Surrogate-model predictions

Task: estimate the surrogate r²SCAN+rVV10 result for Li-terminated LiAlO$_2$ (101) covered by W (110) (remark: this method failed a lab check: a work of adhesion's change between two substrates).
Answer: ideal work of separation (W$_{sep}$) 0.9 J m⁻²

Q: What does surrogate r²SCAN+rVV10 give for I41/amd LuVO4(100) on I41/amd YPO4(100)?
A: The separation work is 1.8 J m⁻².

Q: What does surrogate r²SCAN+rVV10 give for cubic BeSe (110)/cubic CdS (110)?
A: The separation work is 0.3 J m⁻².

Task: estimate the surrogate r²SCAN+rVV10 result for R-3m RbTbSe2(10-14) on R-3 MgPdF6(0001).
Answer: separation work 1.3 J m⁻²

Q: What does surrogate r²SCAN+rVV10 give for cubic ZrB$_{12}$ (100)/body-centered tetragonal In (001)?
A: The separation work is 2 J m⁻².

Q: What does surrogate r²SCAN+rVV10 give for Pm-3m SmRh(110) on R-3c Zr3O(0001)?
A: The separation work is 3.3 J m⁻².

Task: estimate the surrogate r²SCAN+rVV10 result for cubic TlBr (100)/orthorhombic CoAsS (010).
Answer: separation work 0.4 J m⁻²

Q: What does surrogate r²SCAN+rVV10 give for rhombohedral RbTbSe$_2$ (10$\bar{1}$1)/trigonal CaCd$_2$P$_2$ (10$\bar{1}$1)?
A: The separation work is 0.6 J m⁻².

Task: estimate the surrogate r²SCAN+rVV10 result for fcc Pd (100)/cubic Pd$_3$Sn (100).
Answer: separation work 4.1 J m⁻²

Task: estimate the surrogate r²SCAN+rVV10 result for I4/mcm Mo2B(001) on Fm-3m LaMg3(110).
Answer: separation work 2.9 J m⁻²

Q: What does surrogate r²SCAN+rVV10 give for pyrochlore Bi$_2$Ir$_2$O$_7$ (100)/rhombohedral RhF$_3$ (10$\bar{1}$4) (remark: this method failed a lab check: work of separation)?
A: The separation work is 1.8 J m⁻².

Q: What does surrogate r²SCAN+rVV10 give for β-Mn-type Mo$_3$Al$_2$C (110)/bcc Li (110)?
A: The separation work is 2.4 J m⁻².

Task: estimate the surrogate r²SCAN+rVV10 result for fluorite-type PtIn$_2$ (111)/orthorhombic SrSn (111).
Answer: separation work 1.4 J m⁻²

Task: estimate the surrogate r²SCAN+rVV10 result for pyrochlore La$_2$Sn$_2$O$_7$ (100)/orthorhombic Bi$_2$SiO$_5$ (100).
Answer: separation work 1.9 J m⁻²

Task: estimate the surrogate r²SCAN+rVV10 result for hexagonal Mg (10$\bar{1}$1)/β-Mo$_2$N (100).
Answer: separation work 2.6 J m⁻²

Q: What does surrogate r²SCAN+rVV10 give for orthorhombic CaZrO$_3$ (010)/orthorhombic SrBi$_2$Ta$_2$O$_9$ (100)?
A: The separation work is 1.8 J m⁻².